Learned estimates of DFT results for materials that may not exist (not simulated directly):

ML-DFT-r2SCAN run on Ba2HgWO6 [Fm-3m, cubic] finished: conduction-band effective mass = 0.80 m0
ML-r²SCAN+rVV10 run on Tl2SiF6(111) surface [Fm-3m, cubic] finished: surface energy γ = 0.21 J m-2
ML-DFT-r2SCAN run on Ca8Ta16O31 [Pm, monoclinic] finished: hole eff. mass = 1.52 m0
ML-DFT-r2SCAN run on a-Al2O3 covered by Hf3Y (remark: a learned potential made the glass; this method failed a lab check) finished: effective metal work function = 3.48 eV
ML-DFT-r2SCAN run on Sc8N5F3 [P-4m2, tetragonal] finished: shear modulus G = 99 GPa
ML-DFT-HSE06 run on Cs2TcO3F3 [Cmc21, orthorhombic] finished: estimated E_gap = 4.43 eV
ML-r²SCAN+rVV10 run on Ca(ClO4)2 [R-3, rhombohedral] finished: hole eff. mass = 10.5 m0
ML-DFT-r2SCAN run on Fe4CoRu [P4/mmm, tetragonal] finished: heat of formation = -0.06 eV per atom
ML-DFT-HSE06 run on La3HoAgBiO8 [R-3, rhombohedral] (remark: 4f levels left out) finished: estimated E_gap = 3.85 eV
ML-RPBE run on Co5Pt6(001) surface [Immm, orthorhombic] finished: RPBE adsorption energy of H = -0.27 eV
ML-r²SCAN+rVV10 with HSE06 band edges run on Ba2TiO4(10-1) deposited on Bi2GeO5(100), fit 3 finished: valence band discontinuity ΔEv (positive if higher in Ba2TiO4) = 0.04 eV
ML-DFT-r2SCAN run on Ga2EuReO6 [Pca21] finished: shear modulus G = 59 GPa